# Properties predicted by machine learning for possibly hypothetical materials

At the ML-DFT (r2SCAN) level, As₆Au₅Cu in Cmmm shows a resistivity–mean free path product (ρλ) of 11.7 ×10⁻¹⁶ Ω m².

At the ML-DFT (r2SCAN) level, AgHg4Al2 in R-3m shows a resistivity–mean free path product (ρλ) of 12.3 ×10⁻¹⁶ Ω m².

At the ML-DFT (r2SCAN) level, CaPd₆Sn₆ in Immm shows a resistivity–mean free path product (ρλ) of 20.4 ×10⁻¹⁶ Ω m².

At the ML-DFT (r2SCAN) level, GeLa₂Pt₄Sb₃ in P-4m2 shows a resistivity–mean free path product (ρλ) of 20.0 ×10⁻¹⁶ Ω m².

According to ML-DFT (r2SCAN), Y3Rh8Ir in R3m has a resistivity–mean free path product (ρλ) of 13.1 ×10⁻¹⁶ Ω m².

According to ML-DFT (r2SCAN), B₃Ce₂Fe₇ in P6/mmm has a resistivity–mean free path product (ρλ) of 21.0 ×10⁻¹⁶ Ω m².

According to ML-DFT (r2SCAN), AgAuCd₂ in Fm-3m has a resistivity–mean free path product (ρλ) of 9.6 ×10⁻¹⁶ Ω m².

At the ML-DFT (r2SCAN) level, Sr6Mg2Al3ZnIn9Ga3 in P1 shows a resistivity–mean free path product (ρλ) of 30.2 ×10⁻¹⁶ Ω m².

At the ML-DFT (r2SCAN) level, Ga₃Ir in Amm2 shows a resistivity–mean free path product (ρλ) of 17.8 ×10⁻¹⁶ Ω m².

At the ML-DFT (r2SCAN) level, GeInNiSn in P4/n shows a resistivity–mean free path product (ρλ) of 14.9 ×10⁻¹⁶ Ω m².

At the ML-DFT (r2SCAN) level, CoIn₈MnRh₁₀ in I4/mmm shows a resistivity–mean free path product (ρλ) of 23.1 ×10⁻¹⁶ Ω m².

According to ML-DFT (r2SCAN), Ga₅Pt₂Sc₄ in P2/m has a resistivity–mean free path product (ρλ) of 15.4 ×10⁻¹⁶ Ω m².

At the ML-DFT (r2SCAN) level, BiCo₃Ge₄Ti₂ in P-4m2 shows a resistivity–mean free path product (ρλ) of 23.6 ×10⁻¹⁶ Ω m².

At the ML-DFT (r2SCAN) level, Ru₆Ti₅V in Immm shows a resistivity–mean free path product (ρλ) of 18.0 ×10⁻¹⁶ Ω m².

At the ML-DFT (r2SCAN) level, Ge₄Li₃Y₂ in P2₁/c shows a resistivity–mean free path product (ρλ) of 35.9 ×10⁻¹⁶ Ω m².

According to ML-DFT (r2SCAN), IrLa₂NaNi₂Sn₄ in R3m has a resistivity–mean free path product (ρλ) of 18.6 ×10⁻¹⁶ Ω m².

At the ML-DFT (r2SCAN) level, FeMnSi in P3m1 shows a resistivity–mean free path product (ρλ) of 53.4 ×10⁻¹⁶ Ω m².

At the ML-DFT (r2SCAN) level, Ca₉In₁₄PdSn₈Sr in C2/m shows a resistivity–mean free path product (ρλ) of 30.4 ×10⁻¹⁶ Ω m².

According to ML-r2SCAN+rVV10, Y2Cu3SnTe6 in C2/m has a resistivity–mean free path product (ρλ) of 57.1 ×10⁻¹⁶ Ω m².

At the ML-DFT (r2SCAN) level, ordered Ba₀.₂₅Ca₀.₇₅RuO₃ in Pm shows a resistivity–mean free path product (ρλ) of 30.3 ×10⁻¹⁶ Ω m².

According to ML-DFT (r2SCAN), Au₅Cu₂Ga₁₂MnSn₄ in P-62m has a resistivity–mean free path product (ρλ) of 17.7 ×10⁻¹⁶ Ω m².

At the ML-DFT (r2SCAN) level, AlBa₂Ca in P4/mmm shows a resistivity–mean free path product (ρλ) of 29.7 ×10⁻¹⁶ Ω m².

According to ML-DFT (r2SCAN), LaRh3Ni2 in P6/mmm has a resistivity–mean free path product (ρλ) of 9.9 ×10⁻¹⁶ Ω m².

According to ML-DFT (r2SCAN), HfNb₆Pd₂ in C2/m has a resistivity–mean free path product (ρλ) of 11.9 ×10⁻¹⁶ Ω m².